These calculated values have been blurred a little, so none is exact

## InGaZnO4 (IGZO) (#10), Sn_{In}-W_{In} pair, long-range-ordered alloy
approximate HSE06 hybrid DFT results
binding energy of the complex (Sn_{In}[+] + W_{In}[2+] → (Sn_{In}-W_{In})[3+], isolated defects minus complex): -0.7 eV

## beta-silicon nitride, Ge_{Si}-O_{N} pair
approximate HSE06 hybrid DFT results
remark: the host may rearrange around O_N(0)
binding energy of the complex (neutral defects, isolated defects minus complex): 1.15 eV

## HfZrO4 (HZO) (#7), Al_{Hf}-W_{Hf} pair, long-range-ordered alloy
approximate HSE06 hybrid DFT results
binding energy of the complex (Al_{Hf}[-] + W_{Hf}[-] → (Al_{Hf}-W_{Hf})[2-], isolated defects minus complex): 0.15 eV

## wurtzite AlN (P63mc), O on N's site next to a vacancy of N
approximate HSE06 hybrid DFT results
remark: O_N–v_N(+4) may not be converged
binding energy of the complex (O_{N}[+] + Vac_{N}[3+] → (O_{N}-Vac_{N})[4+], isolated defects minus complex): -1.61 eV

## monoclinic hafnium oxide (#14), Sc_{Hf}-Si_{Hf} pair
approximate HSE06 hybrid DFT results
binding energy of the complex (Sc_{Hf}[-] + Si_{Hf}[-] → (Sc_{Hf}-Si_{Hf})[2-], isolated defects minus complex): -0.26 eV

## tetragonal germanium dioxide, Ga_{Ge}-Vac_{O} pair
approximate HSE06 hybrid DFT results
binding energy of the complex (Ga_{Ge}[-] + Vac_{O}[0] → (Ga_{Ge}-Vac_{O})[-], isolated defects minus complex): 0.26 eV

## hexagonal lanthanum oxide, Si_{La}-Vac_{La} pair
approximate HSE06 hybrid DFT results
remark: the host may rearrange around Si_La–v_La(+1); Si_La–v_La can rearrange into a lower defect; the host may rearrange around v_La(0)
binding energy of the complex (Si_{La}[+] + Vac_{La}[0] → (Si_{La}-Vac_{La})[+], isolated defects minus complex): 0.68 eV

## α-quartz SiO2 (P3221), Ga on Si's site next to Mg on Si's site
approximate HSE06 hybrid DFT results
remark: Ga_Si–Mg_Si(-3) may not be converged
binding energy of the complex (Fermi level at the conduction band minimum, isolated defects minus complex): -2.24 eV